Surrogate-model predictions

Task: estimate the ML-estimated HSE06 result for Mg on Al's site next to interstitial C in α-Al2O3 (R-3c).
Answer: fixed-charge binding energy for Mg_Al(-1) + C_i(-2) → Mg_Al–C_i(-3) -0.5 eV

Task: estimate the ML-estimated HSE06 result for a vacant Ga site beside the Ga vacancy in hexagonal GaN.
Answer: binding energy (positive if they attract) (v_Ga(-1) + v_Ga(-1) → v_Ga–v_Ga(-2)) 0.76 eV

Task: estimate the ML-HSE06 result for the B_Zr-P_O complex in monoclinic ZrO2 (remark: shallow levels aren't counted).
Answer: +4/+2 level relative to the VBM 2.5 eV

Q: What does ML-estimated HSE06 give for Ca on Hf's site next to Fe on Hf's site in monoclinic HfO2?
A: The charge-conserving binding energy for Ca_Hf(-2) + Fe_Hf(-2) → Ca_Hf–Fe_Hf(-4) is -0.74 eV.

Task: estimate the surrogate HSE result for vanadium replacing C neighboring B replacing Si in 4H-SiC.
Answer: binding energy E_b (neutral pair from neutral constituents, isolated defects minus complex) 3.51 eV

Q: What does surrogate HSE06 give for the P_Si substitutional defect and one Ni atom in an interstitial position on neighbouring sites in diamond cubic Si (Fd-3m)?
A: The binding energy (positive if they attract) (between neutral defects) is -0.07 eV.

Task: estimate the ML-HSE06 result for Hf on Ga's site next to Se on O's site in monoclinic Ga2O3.
Answer: binding energy (positive if they attract) (Fermi level at the host's own trapped hole's level) -1.45 eV

Task: estimate the ML-estimated HSE06 result for interstitial antimony diffusion in AlN (P63mc) (wurtzite, charge +3).
Answer: rate-limiting migration barrier 2 eV

Q: What does surrogate HSE06 give for Be on B's site next to Li on B's site in zinc-blende BAs?
A: The reaction energy gain for Be_B(-1) + Li_B(0) → Be_B–Li_B(-1) is 0.21 eV.

Task: estimate the surrogate HSE06 result for diffusing H interstitials [+1] in bulk 2H-MoS2.
Answer: rate-limiting migration barrier 0.87 eV